Estimates for ideal, clean interfaces

| formula | theory | work of separation [J/m²] |
|---|---|---|
| Cu(100) [Fm-3m]/Nb₂B₃(111) [Cmcm] interface | surrogate r2SCAN+rVV10 | 3.31 |
| PbS(111) [Fm-3m]/AlSb(111)B [F-43m] interface | surrogate r2SCAN+rVV10 | 1.13 |